crystal; symmetry; theory; bulk modulus [GPa]
La3Mg7Zn6Sn4Pd3; Imm2; ML-r²SCAN; 69
LaBi2Sb; P4/mnc; ML-r2SCAN+rVV10; 59